Machine-learning estimates, not calculations

* Co$_{2}$B (101) on top of FePt (100): estimated r2SCAN+rVV10 separation work 3.62 J/m2
* Zr$_{3}$Si (100) on top of SrTiO$_{3}$ (100): estimated r2SCAN+rVV10 (remark: this method failed a lab check: work of separation) separation work 2.85 J/m2
* Ti$_{5}$Al$_{2}$C$_{3}$ (0001) on top of TmMg (100): estimated r2SCAN+rVV10 separation work 2.96 J/m2
* LaB$_{6}$ (111) on top of Ta$_{2}$C (01-11): estimated r2SCAN+rVV10 separation work 2.42 J/m2
* TiSi$_{2}$ (010) (Cmcm) on top of Cd$_{2}$GeAs$_{4}$ (001): estimated r2SCAN+rVV10 (remark: this method failed a lab check: work of separation) separation work 1.73 J/m2
* Nb$_{5}$Si$_{3}$ (100) on top of KAlF$_{4}$ (001): estimated r2SCAN+rVV10 (remark: this method failed a lab check: work of separation) separation work 0.53 J/m2
* hexagonal La (0001) on top of SmRh (110): estimated r2SCAN+rVV10 separation work 2.33 J/m2
* LaGa$_{2}$ (0001) on top of BaCu$_{2}$Se$_{2}$ (101): estimated r2SCAN+rVV10 (remark: this method failed a lab check: work of separation) separation work 1.98 J/m2
* Ni$_{2}$B (110) on top of AlB2-type YSi$_{2}$ (11-20): estimated r2SCAN+rVV10 separation work 4.18 J/m2
* B$_{13}$C$_{2}$ (0001) on top of AgBr (100): estimated r2SCAN+rVV10 (remark: this method failed a lab check: work of separation) separation work 1.27 J/m2
* RuAl(110) on IrSi(011) (MnP structure): estimated r2SCAN+rVV10 (remark: this method has passed no lab check, and failed one on pairs that react) ideal work of separation (W$_{sep}$) 4 J/m2
* PtSi (100) on top of PtGe (001): estimated r2SCAN+rVV10 separation work 3.24 J/m2
* FeNi (101) on top of Hf (10-10): estimated r2SCAN+rVV10 separation work 4.03 J/m2
* Ca (111) in contact with ZrSi (210): estimated r2SCAN+rVV10 (remark: this method has passed no lab check, and failed one on pairs that react) ideal work of separation (W$_{sep}$) 1.8 J/m2
* CoSi$_{2}$ (111) on top of K$_{2}$SiF$_{6}$ (111): estimated r2SCAN+rVV10 (remark: this method failed a lab check: work of separation) separation work 0.35 J/m2
* ScAl$_{3}$ (100) on top of ZrSiO$_{4}$ (110): estimated r2SCAN+rVV10 (remark: this method failed a lab check: work of separation) separation work 1.3 J/m2